Learned estimates of DFT results for real and hypothetical materials (not first-principles results):

ML-r2SCAN run on K4Cd4C3N9O24 (P-1) (remark: without LO-TO splitting) finished: top zone-centre optical mode = 1763 1/cm